Output of a DFT surrogate for possibly hypothetical materials (not calculations).

Q: What does ML-r²SCAN with hybrid band edges give for amorphous Tb0.9Ta0.1O1.37N0.15 on 4H-SiC (remark: a learned potential made the glass; this method failed a lab check; 4f levels left out)?
A: The electron barrier is 0.0 eV.

Task: estimate the ML-r²SCAN with hybrid band edges result for a-LaScO3 deposited on AlGaAs2 (remark: a learned potential made the glass; this method failed a lab check).
Answer: electron barrier 1.3 eV

Q: What does ML-r²SCAN with hybrid band edges give for a-Gd0.6Si0.4O1.7 deposited on Ge (remark: a learned potential made the glass; this method failed a lab check)?
A: The electron barrier is 3.4 eV.

Task: estimate the ML-r²SCAN with hybrid band edges result for a-Ti0.8Ta0.2O2.1 deposited on Ge (remark: a learned potential made the glass; this method failed a lab check).
Answer: electron barrier 1.2 eV

Q: What does ML-r²SCAN with hybrid band edges give for amorphous Ti2Sc2O7 on GaN (remark: a learned potential made the glass; this method failed a lab check)?
A: The electron barrier is 1.0 eV.

Task: estimate the ML-r²SCAN with hybrid band edges result for amorphous Ga0.6Al0.4O1.5 on 4H-SiC (remark: a learned potential made the glass; this method failed a lab check).
Answer: electron barrier -0.5 eV

Task: estimate the ML-r²SCAN with hybrid band edges result for amorphous Ga0.8Al0.2O1.5 on monolayer MoTe2 (remark: a learned potential made the glass; this method failed a lab check).
Answer: electron barrier -0.1 eV

Q: What does ML-r²SCAN with hybrid band edges give for a-Y2Si2O7 deposited on GaN (remark: a learned potential made the glass; this method failed a lab check)?
A: The electron barrier is 2.7 eV.

Task: estimate the ML-r²SCAN with hybrid band edges result for a-B0.6Sn0.4N1.13 deposited on Si3Ge (remark: a learned potential made the glass; this method failed a lab check).
Answer: electron barrier 0.9 eV

Q: What does ML-r²SCAN with hybrid band edges give for a-P0.5Sc0.5O1.71N0.19 deposited on GaN (remark: a learned potential made the glass; this method failed a lab check)?
A: The electron barrier is 3.2 eV.

Task: estimate the ML-r²SCAN with hybrid band edges result for a-Ge0.6Ti0.4O2 deposited on GaN (remark: a learned potential made the glass; this method failed a lab check).
Answer: electron barrier 1.3 eV

Task: estimate the ML-r²SCAN with hybrid band edges result for a-Si0.6Zr0.4O1.22N0.52 deposited on InGaAs2 (remark: a learned potential made the glass; this method failed a lab check).
Answer: electron barrier 2.8 eV

Task: estimate the ML-r²SCAN with hybrid band edges result for amorphous In0.7Sn0.3O1.65 on 4H-SiC (remark: a learned potential made the glass; this method failed a lab check).
Answer: electron barrier -1.8 eV

Task: estimate the ML-r²SCAN with hybrid band edges result for a-Ta0.7Sm0.3Se2.2 deposited on 3C-SiC (remark: a learned potential made the glass; this method failed a lab check; 4f levels left out).
Answer: electron barrier 1.2 eV

Q: What does ML-r²SCAN with hybrid band edges give for amorphous Ho0.8Zr0.2O1.6 on Si (remark: a learned potential made the glass; this method failed a lab check; 4f levels left out)?
A: The electron barrier is 1.6 eV.

Q: What does ML-r²SCAN with hybrid band edges give for a-Si0.6Be0.4O1.22Al0.52 deposited on GaN (remark: a learned potential made the glass; this method failed a lab check)?
A: The electron barrier is 3.2 eV.